Properties predicted by machine learning for real and hypothetical materials.

| Compound | Symmetry | Case | Method | Remark | Result |
|---|---|---|---|---|---|
| Li₄Ta₃NbO₁₂ | R3, no. 146 | Mn_{Nb} | ML-hybrid DFT (HSE06) | further charges may be stable | trap level Et − Ev (0/-) 1.21 eV |
| La₁₀Sn₃Sb₃ | P6̄2m, no. 189 | - | ML-r2SCAN+rVV10 | - | predicted VBM–CBM gap 0.00 eV |